Surrogate-model predictions

Task: estimate the surrogate r²SCAN+rVV10 result for Fd-3m Co3O4(110) on P-43m Cu3NbSe4(110).
Answer: work of separation 1.4 J/m²

Q: What does surrogate r²SCAN+rVV10 give for an YbSi2 (11-21) (P6/mmm)/Mo3Al2C (110) (P4132) junction?
A: The work of separation is 3.11 J/m².

Task: estimate the surrogate r²SCAN+rVV10 result for a FeSi (110) (P213)/LiO (11-20) (P63/mmc) junction.
Answer: work of separation 3.25 J/m²

Task: estimate the surrogate r²SCAN+rVV10 result for a CsPbCl3 (100) (Pm-3m)/LaCuO2 (01-12) (R-3m) junction.
Answer: work of separation 0.69 J/m²

Q: What does surrogate r²SCAN+rVV10 give for a Cs2TeBr6 (100) (Fm-3m)/NaYS2 (10-14) (R-3m) junction?
A: The work of separation is 0.2 J/m².

Q: What does surrogate r²SCAN+rVV10 give for a HfH2 (101) (I4/mmm)/NiS (11-20) (R3m) junction?
A: The work of separation is 2.3 J/m².

Q: What does surrogate r²SCAN+rVV10 give for a W5Si3 (100) (I4/mcm)/ScVO4 (110) (I41/amd) junction (remark: this method failed a lab check: work of separation)?
A: The work of separation is 1.36 J/m².

Task: estimate the surrogate r²SCAN+rVV10 result for a TiO (201) (C2/m)/TiGa3 (001) (I4/mmm) junction.
Answer: work of separation 2.54 J/m²

Task: estimate the surrogate r²SCAN+rVV10 result for a Nb2GaC (0001) (P63/mmc)/ZrH2 (101) (I4/mmm) junction.
Answer: work of separation 3.29 J/m²

Task: estimate the surrogate r²SCAN+rVV10 result for P-62m TaN(11-20) on Fm-3m AgCl(110) (remark: this method failed a lab check: work of separation).
Answer: work of separation 0.66 J/m²

Q: What does surrogate r²SCAN+rVV10 give for a Ni3N (0001) (P6322)/CrGeTe3 (0001) (R-3) junction (remark: this method failed a lab check: work of separation)?
A: The work of separation is 1.67 J/m².

Task: estimate the surrogate r²SCAN+rVV10 result for an Ir3Si (110) (I4/mcm)/Fe3Al2Si4 (001) (Cmcm) junction.
Answer: work of separation 6.14 J/m²

Q: What does surrogate r²SCAN+rVV10 give for an IrO2 (100) (P42/mnm)/Cs (111) (Im-3m) junction?
A: The work of separation is 1.78 J/m².

Q: What does surrogate r²SCAN+rVV10 give for a Cr (110) (Im-3m)/CdSe (10-10) (P63mc) junction (remark: this method failed a lab check: work of separation)?
A: The work of separation is 1.53 J/m².

Q: What does surrogate r²SCAN+rVV10 give for a Cu (111) (Fm-3m)/TaSi2 (0001) (P6422) junction?
A: The work of separation is 3.54 J/m².

Q: What does surrogate r²SCAN+rVV10 give for Pm-3m YMg(111) on Pnma BaCl2(001) (remark: this method failed a lab check: work of separation)?
A: The work of separation is 0.83 J/m².

Task: estimate the surrogate r²SCAN+rVV10 result for a RuAl2 (001) (Fddd)/Fe3Al2Si3 (001) (P-1) junction.
Answer: work of separation 3.25 J/m²

Task: estimate the surrogate r²SCAN+rVV10 result for a Pd (001)/cubic perovskite-type KMgF3 (110) stack (remark: this method failed a lab check: a work of adhesion's change between two substrates).
Answer: work of separation 0.59 J/m²

Q: What does surrogate r²SCAN+rVV10 give for a Lu (0001) (P63/mmc)/NbN (100) (Fm-3m) junction?
A: The work of separation is 3.1 J/m².

Q: What does surrogate r²SCAN+rVV10 give for a PdCoO2 (01-12) (R-3m)/BiInO3 (010) (Pna21) junction (remark: this method failed a lab check: work of separation)?
A: The work of separation is 1.93 J/m².

Q: What does surrogate r²SCAN+rVV10 give for a CuRhO2 (01-12) (R-3m)/AlSb (100) (F-43m) junction?
A: The work of separation is 1.73 J/m².

Q: What does surrogate r²SCAN+rVV10 give for Na(110) on Ti-ended Ti2SC(0001) (211 MAX structure) (remark: this method has passed no lab check, and failed one on pairs that react)?
A: The work of separation is 1.24 J/m².

Task: estimate the surrogate r²SCAN+rVV10 result for an Y2C3 (110) (I-43d)/CsPbBr3 (100) (Pm-3m) junction (remark: this method failed a lab check: work of separation).
Answer: work of separation 1.32 J/m²

Q: What does surrogate r²SCAN+rVV10 give for a Ni3Sn4 (001) (C2/m)/VTc (100) (Pm-3m) junction?
A: The work of separation is 3.51 J/m².